| formula | space group | method | constant-volume specific heat capacity at 298 K [kJ/(kg K)] |
|---|---|---|---|
| SrThSb | I4/mmm, tetragonal | ML-r2SCAN+rVV10 | 0.170 |